melt-quenched amorphous GaAsSe (atomic ratio Ga:As:Se = 19:21:60) | ML-HSE06 (remark: a learned potential made the glass) | predicted gap without tail states: 2.13 eV
ScBO₃ (R-3c, No. 167), Si substitutional on B, growth conditions giving the lowest defect formation energy | ML-r²SCAN with HSE06 band edges (remark: further charges may be stable) | formation energy with Fermi level in mid gap: 1.12 eV
Ni₂₄Zn₈N₇ (nickel zinc nitride) (Pm-3m, No. 221) | ML-r²SCAN | predicted band gap: 0.00 eV
Li₃YSe₃ (lithium yttrium selenide) (R-3, No. 148), (21-31) surface plane, from the bulk band edges | ML-r²SCAN | ionization potential: 5.27 eV
Ti₃CrC (titanium chromium carbide) (P4/nmm, No. 129), Cr diffusion via vacancies, path: the easiest | ML-r²SCAN on a learned potential's paths | migration barrier: 1.80 eV
ScSeBr (Pmmn, No. 59) | ML-r²SCAN | electronic permittivity by r2SCAN: 5.75
intermetallic HfFeCoIn (F-43m, No. 216) | ML-r²SCAN+rVV10 | predicted band gap: 0.00 eV
YSi₃ (yttrium silicide) (I4/mmm, No. 139), (001) surface plane | ML-r²SCAN+rVV10 | work function: 4.35 eV
Ca₃AlHg₂AsO₉ (P-1, No. 2) | ML-r²SCAN | hole mass: 2.34 m_e
melt-quenched amorphous Y₁₆.₄Al₁₂.₂Si₉.₅O₆₁.₉ | ML-HSE06 (remark: a learned potential made the glass) | predicted gap with tail states: 5.48 eV
VTi2PO8 (Cmmm), at 300 K | ML-r²SCAN+U | isotopically pure lattice thermal conductivity: 14.2 W/(m K)
melt-quenched amorphous GeSbTeSe (atomic ratio Ge:Sb:Te:Se = 14:25:22:39) | ML-r²SCAN+D3 (remark: a learned potential made the glass) | predicted gap without tail states: 1.34 eV
Ni(111)/MoSi-terminated Mo₅Si₃(110) interface | ML-r²SCAN+rVV10 (remark: this method failed a lab check) | work of separation: 4.55 J/m²
Sr₁₃Bi₆O₄ (strontium bismuth oxide) (P4/mmm, No. 123), (104) surface plane | ML-r²SCAN | surface energy: 0.63 J/m²
film of RuTa on HfSiO₄ | ML-r²SCAN (remark: a learned potential made the glass; this method failed a lab check) | effective work function: 4.29 eV
melt-quenched amorphous Ga₂₁Sn₁₁Hf₄.₈O₆₃.₂ | ML-r²SCAN+rVV10 (remark: a learned potential made the glass) | density: 6.37 g/cm³
melt-quenched amorphous AlSe (atomic ratio Al:Se = 33:67) | ML-r²SCAN+rVV10 (remark: a learned potential made the glass) | density: 3.89 g/cm³
amorphous Sb24Se60Te16 | ML-r²SCAN+D3 (remark: a learned potential made the glass) | formation energy: -0.05 eV/atom
Cs2Rh2NpS6 (C2/m) | ML-r²SCAN and r²SCAN+rVV10 | static permittivity: 11.2
La₂Si₃O₉ (P6₃/m, No. 176), (10-10) surface plane, from the bulk band edges | ML-HSE06 | ionization potential: 7.73 eV
HfGe/InAlP₂(001) | ML-r²SCAN | interface energy: 0.37 J/m²
AgAlSiS₄ (I-4, No. 82), Ni substitutional on Al | ML-r²SCAN with HSE06 band edges (remark: further charges may be stable) | transition level above valence band (0/-1): 1.36 eV
Hf₂Pt₂InSb (hafnium platinum indium antimonide) (I-42d, No. 122), (101) surface plane, from the bulk band edges | ML-r²SCAN | ionization potential: 4.35 eV
TlBi₃Si₆O₁₈ (P3, No. 143) | ML-r²SCAN | shear modulus: 40.3 GPa